Surrogate-model predictions

{"formula": "W(110) [Im-3m] grown on SiSe2(010) [Ibam]", "xc": "estimated r2SCAN+rVV10", "remark": "this method failed a lab check: work of separation", "work of separation [J/m²]": 2.1}